Task: estimate the ML-r²SCAN+rVV10 result for Se-Sb-Te-As glass (14 at.% Sb, 13 at.% Te and 10 at.% As, balance Se) (remark: a learned potential made the glass).
Answer: ΔE_form -0.02 eV atom⁻¹

Task: estimate the ML-r²SCAN+rVV10 result for amorphous As52Fe38Zn10 oxide (remark: a learned potential made the glass).
Answer: ΔE_form -1.76 eV atom⁻¹

Task: estimate the ML-r²SCAN+rVV10 result for S-Si-Se glass (25 at.% Si and 17 at.% Se, balance S) (remark: a learned potential made the glass).
Answer: ΔE_form -0.44 eV atom⁻¹

Task: estimate the ML-r2SCAN meta-GGA result for non-crystalline Zr-Ni-P-B (29 at.% Ni, 18 at.% P and 15 at.% B, balance Zr) (remark: a learned potential made the glass).
Answer: ΔE_form -0.69 eV atom⁻¹

Q: What does ML-r²SCAN+rVV10 give for Nb-Ga-Zn-O glass (cation ratio Nb:Ga:Zn = 79:17:4) (remark: a learned potential made the glass)?
A: The ΔE_form is -2.70 eV atom⁻¹.

Q: What does ML-r²SCAN+rVV10 give for amorphous As43Hf25Bi16Ta16 oxide (remark: a learned potential made the glass)?
A: The ΔE_form is -2.34 eV atom⁻¹.

Q: What does ML-r²SCAN+rVV10 give for S-Bi-Al glass (29 at.% Bi and 8 at.% Al, balance S) (remark: a learned potential made the glass)?
A: The ΔE_form is -0.39 eV atom⁻¹.

Q: What does ML-r²SCAN+rVV10 give for Hf-Lu-O glass (cation ratio Hf:Lu = 92:8) (remark: a learned potential made the glass)?
A: The ΔE_form is -3.74 eV atom⁻¹.

Q: What does ML-r²SCAN+rVV10 give for Te-As-P glass (42 at.% As and 5 at.% P, balance Te) (remark: a learned potential made the glass)?
A: The ΔE_form is 0.14 eV atom⁻¹.

Task: estimate the ML-r²SCAN+rVV10 result for C-H-Ta-O glass (26 at.% H, 12 at.% Ta and 9 at.% O, balance C, 2.259 g/cc) (remark: a learned potential made the glass).
Answer: ΔE_form -0.22 eV atom⁻¹

Q: What does ML-r²SCAN+rVV10 give for amorphous Mo59Hf41 oxide (remark: a learned potential made the glass)?
A: The ΔE_form is -2.81 eV atom⁻¹.

Task: estimate the ML-r²SCAN+rVV10 result for S-Se-In glass (19 at.% Se and 7 at.% In, balance S) (remark: a learned potential made the glass).
Answer: ΔE_form 0.01 eV atom⁻¹

Task: estimate the ML-r²SCAN+rVV10 result for In-Ge-Te-As glass (30 at.% Ge, 30 at.% Te and 5 at.% As, balance In) (remark: a learned potential made the glass).
Answer: ΔE_form -0.08 eV atom⁻¹

Q: What does ML-r²SCAN+rVV10 give for Si0.565N0.435:H glass (15 at.% H, 3.324 g/cc) (remark: a learned potential made the glass)?
A: The ΔE_form is -0.48 eV atom⁻¹.

Q: What does ML-r²SCAN+rVV10 give for S-In glass (39 at.% In, balance S) (remark: a learned potential made the glass)?
A: The ΔE_form is -0.66 eV atom⁻¹.

Task: estimate the ML-r²SCAN+rVV10 result for amorphous Fe79Ge21 oxide (remark: a learned potential made the glass).
Answer: ΔE_form -1.97 eV atom⁻¹

Q: What does ML-r²SCAN+rVV10 give for Si-Li-Ba-O glass (cation ratio Si:Li:Ba = 84:9:7) (remark: a learned potential made the glass)?
A: The ΔE_form is -2.98 eV atom⁻¹.

Q: What does ML-r²SCAN+rVV10 give for amorphous Sb21Ge12As67 (remark: a learned potential made the glass)?
A: The ΔE_form is 0.08 eV atom⁻¹.

Q: What does ML-r2SCAN meta-GGA give for non-crystalline Zr-La-Au-Cu (31 at.% La, 19 at.% Au and 12 at.% Cu, balance Zr) (remark: a learned potential made the glass)?
A: The ΔE_form is -0.23 eV atom⁻¹.

Task: estimate the ML-r²SCAN+rVV10 result for amorphous Te54Nb28Mg18 oxide (remark: a learned potential made the glass).
Answer: ΔE_form -1.93 eV atom⁻¹

Task: estimate the ML-r2SCAN meta-GGA result for non-crystalline Co-W-Ta (9 at.% W and 8 at.% Ta, balance Co) (remark: a learned potential made the glass).
Answer: ΔE_form 0.15 eV atom⁻¹

Task: estimate the ML-r²SCAN+rVV10 result for amorphous B76Si24 oxide (remark: a learned potential made the glass).
Answer: ΔE_form -2.64 eV atom⁻¹

Task: estimate the ML-r²SCAN+rVV10 result for amorphous C61Si23H16 at 2.324 g/cm³ (remark: a learned potential made the glass).
Answer: ΔE_form 0.36 eV atom⁻¹

Task: estimate the ML-r2SCAN meta-GGA result for amorphous Ti74P13Al13 (remark: a learned potential made the glass).
Answer: ΔE_form -0.38 eV atom⁻¹